Machine-learning estimates

Calculations on a Zr(0001)/rock salt-structured NbC(001) stack with ML-r²SCAN+rVV10 (remark: this method failed a lab check) yield a work of separation of 3.59 J/m².